compound, symmetry, case, method, remark, result
Cd0.3125Hg0.6875Te/Mg0.4375Hg0.5625Te heterojunction on a (001) GaSb substrate, -, -, ML-HSE06+SOC, this method failed a lab check, barrier height for holes going from Hg0.6875Cd0.3125Te to Hg0.5625Mg0.4375Te 0.3 eV
RbK3Cu2As2, Pm, "Rb–Cu antisite pair, charge: 0", ML-r²SCAN+rVV10, -, formation energy of a close antisite pair 1.9 eV
RbUIrO3, Cmcm, -, ML-HSE06, -, predicted VBM–CBM gap 0.0 eV
YbFe4B4(100) surface, P42/n, -, ML-r2SCAN, -, surface energy per unit area 2.3 J/m^2